Estimated by a model fitted to DFT

At the ML-predicted r2SCAN+rVV10 level, Bi$_2$Te$_2$S(0001) on a hexagonal BN(0001) substrate shows a work of separation of 0.29 J/m².
According to ML-predicted r2SCAN+rVV10, Pmmn TaNi3(010) on P212121 BaGeO3(001) (remark: this method failed a lab check: work of separation) has a work of separation of 1.6 J/m².
According to ML-predicted r2SCAN+rVV10, Pnma Ir2Si(010) on Fm-3m BaF2(110) (remark: this method failed a lab check: work of separation) has a work of separation of 0.53 J/m².
According to ML-predicted r2SCAN+rVV10, IrGe$_4$(0001) on a PtCoO$_2$(01$\bar{1}$2) substrate has a work of separation of 1.85 J/m².
According to ML-predicted r2SCAN+rVV10, TiB$_2$(0001) on a ScB$_{12}$(110) substrate has a work of separation of 6.23 J/m².
At the ML-predicted r2SCAN+rVV10 level, Bi$_2$TeO$_5$(100) on a SrCN$_2$(01$\bar{1}$2) substrate shows a work of separation of 0.59 J/m².
According to ML-predicted r2SCAN+rVV10, In(001) on a Nb$_3$Si(100) substrate has a work of separation of 2.39 J/m².
According to ML-predicted r2SCAN+rVV10, Pm-3m VIr3(111) on Pnma BaSi2O5(100) (remark: this method failed a lab check: work of separation) has a work of separation of 0.41 J/m².
According to ML-predicted r2SCAN+rVV10, ZrIr$_3$(110) on a Nb$_2$Se$_3$(10$\bar{1}$) substrate has a work of separation of 2.2 J/m².
According to ML-predicted r2SCAN+rVV10, NaScO$_2$(10$\bar{1}$4) on a hexagonal BN(0001) substrate has a work of separation of 0.34 J/m².
According to ML-predicted r2SCAN+rVV10, P63/mmc Dy(10-10) on Pm-3m TmAu(100) has a work of separation of 2.8 J/m².
According to ML-predicted r2SCAN+rVV10, LaCu$_2$(10$\bar{1}$1) on a TaRu(110) substrate has a work of separation of 3.13 J/m².
At the ML-predicted r2SCAN+rVV10 level, Pm-3m CoAl(100) on Fm-3m LaS(100) shows a work of separation of 3.17 J/m².
According to ML-predicted r2SCAN+rVV10, Pm-3m TbZn(100) on P6/mmm MgB2(10-10) has a work of separation of 3.71 J/m².
At the ML-predicted r2SCAN+rVV10 level, Ti$_2$N(110) on an YPt$_2$(110) substrate shows a work of separation of 4.09 J/m².
At the ML-predicted r2SCAN+rVV10 level, P-3m1 CaMg2Bi2(10-11) on P42/mnm TiO2(100) shows a work of separation of 0.84 J/m².
At the ML-predicted r2SCAN+rVV10 level, WC(10$\bar{1}$0) on a Ni$_2$Si(100) substrate shows a work of separation of 4.16 J/m².
According to ML-predicted r2SCAN+rVV10, Fm-3m Rb2S(110) on F-43m YNiBi(110) has a work of separation of 0.86 J/m².
According to ML-predicted r2SCAN+rVV10, Pnma LaLuO3(111) on R-3m RbTbSe2(10-14) has a work of separation of 0.98 J/m².
At the ML-predicted r2SCAN+rVV10 level, NbGe$_2$(0001) on a SiTe$_2$(10$\bar{1}$0) substrate shows a work of separation of 1.45 J/m².
According to ML-predicted r2SCAN+rVV10, Fm-3m Cu(111) on R-3m NaLuS2(0001) (remark: this method failed a lab check: work of separation) has a work of separation of 0.52 J/m².
According to ML-predicted r2SCAN+rVV10, P63/mmc Tc(0001) on P-43m Cu3TaSe4(110) (remark: this method failed a lab check: work of separation) has a work of separation of 1.44 J/m².
According to ML-predicted r2SCAN+rVV10, TeO$_2$(110) on a LuTaO$_4$(010) substrate has a work of separation of 0.68 J/m².
At the ML-predicted r2SCAN+rVV10 level, PdCoO$_2$(01$\bar{1}$2) on a VH$_2$(110) substrate shows a work of separation of 2.85 J/m².
At the ML-predicted r2SCAN+rVV10 level, Fd-3m NdMg2(100) on Fm-3m RbH(110) (remark: this method failed a lab check: work of separation) shows a work of separation of 0.87 J/m².
At the ML-predicted r2SCAN+rVV10 level, SbI$_3$(01$\bar{1}$2) on a V$_2$MoO$_8$(010) substrate shows a work of separation of 0.36 J/m².
At the ML-predicted r2SCAN+rVV10 level, HgIn(10$\bar{1}$4) on a Ta$_2$B(101) substrate shows a work of separation of 2.66 J/m².
At the ML-predicted r2SCAN+rVV10 level, monoclinic BiVO$_4$(110) on a Se(10$\bar{1}$0) substrate shows a work of separation of 0.3 J/m².
According to ML-predicted r2SCAN+rVV10, Mo$_2$B(101) on a LiZn(110) substrate has a work of separation of 2.96 J/m².
According to ML-predicted r2SCAN+rVV10, CuAu(101) on Ti-ended PbTiO3(100) (tetragonal perovskite structure) (remark: this method failed a lab check: a work of adhesion's change between two substrates) has a work of separation of 0.97 J/m².
At the ML-predicted r2SCAN+rVV10 level, P63/mmc Tc(0001) on P63/mmc Al5C3N(0001) (remark: this method failed a lab check: work of separation) shows a work of separation of 2.15 J/m².
At the ML-predicted r2SCAN+rVV10 level, In(101) on a CoSi(111) substrate shows a work of separation of 2.58 J/m².